ML-r²SCAN predicts that amorphous Ti55Co24Ni21 (remark: a learned potential made the glass) has a formation energy of -0.18 eV per atom.

ML-r²SCAN+rVV10 predicts that amorphous In2O3-SnO2-Ga2O3-ZnO (molar ratio 33.1:30.9:14:22.1) (remark: a learned potential made the glass) has a formation energy of -1.79 eV per atom.

ML-r²SCAN predicts that amorphous Zr63Mo18N15Cu4 (remark: a learned potential made the glass) has a formation energy of -0.39 eV per atom.

ML-r²SCAN+rVV10 gives amorphous Ba0.6Si0.4O0.6N0.53 (remark: a learned potential made the glass) a formation energy of -2.16 eV per atom.

ML-r²SCAN+rVV10 gives amorphous Al0.76Si0.24O1.26N0.24 (remark: a learned potential made the glass) a formation energy of -2.81 eV per atom.

ML-r²SCAN+rVV10 predicts that amorphous As70Sn28Ge2 oxide (remark: a learned potential made the glass) has a formation energy of -1.58 eV per atom.

ML-r²SCAN gives amorphous Sc73B21Zr6 (remark: a learned potential made the glass) a formation energy of -0.08 eV per atom.

ML-r²SCAN+rVV10 predicts that amorphous HfO2-SiO2-Y2O3-K2O (molar ratio 48.5:30.3:13.9:7.3) (remark: a learned potential made the glass) has a formation energy of -3.48 eV per atom.

ML-r²SCAN+rVV10 gives amorphous Si57C43 oxynitride with 50% N (remark: a learned potential made the glass) a formation energy of -1.65 eV per atom.

ML-r²SCAN+rVV10 predicts that amorphous Si57La24Al19 oxynitride with 30% N (remark: a learned potential made the glass) has a formation energy of -2.63 eV per atom.

ML-r²SCAN+rVV10 predicts that amorphous Se63Sb19Ge18 (remark: a learned potential made the glass) has a formation energy of -0.20 eV per atom.

ML-r²SCAN+rVV10 gives amorphous SiO2-Nb2O5-TiO2 (molar ratio 56.6:15.6:27.7) (remark: a learned potential made the glass) a formation energy of -2.98 eV per atom.